crystal	space group	case	functional	remark	result
amorphous Ta60Ti32Nb8 oxide	-	-	ML-r2SCAN with HSE06's shift	a learned potential made the glass; this method failed a lab check	predicted E_g (Tauc) 4.30 eV
Ti18Ru6Se23	Pmmm	-	ML-DFT (r2SCAN)	-	predicted bandgap energy 0.00 eV
P-4m2 AlInAs2(100) [zincblende (110)] on P42/mnm MgF2(101), fit 2	-	-	ML-r2SCAN+rVV10 with HSE06 band edges	-	valence band offset ΔE_v (positive if lower in the substrate) 6.01 eV
SrIn2Se4	Fddd	Sn on In's site	ML-DD-RSH-CAM	further charges may be stable	(0/−) defect level above the top of the valence band 2.43 eV
Ce3Ta2N6(105)	I4/mmm	-	ML-DFT-PBEsol	-	work function Φ 2.89 eV
amorphous La68N32 oxide	-	-	ML-r2SCAN+rVV10	a learned potential made the glass	mass per unit volume 5.77 g/cm3
K18CdHg2O12	P63mc	at 300 K	ML-DFT (r2SCAN)	-	phonon thermal conductivity of the isotopically pure crystal 1.03 W/mK
ordered ZnTe0.75S0.25(010)	Pmn21	from the bulk band edges	ML-r2SCAN+rVV10	-	ionization energy 5.46 eV